# ML estimates for known or invented materials (not simulated directly)

[ML-r²SCAN] Mg1 O4 Pt1 Zn1 (No. 74), (011) surface plane: surface energy = 1.60 J/m2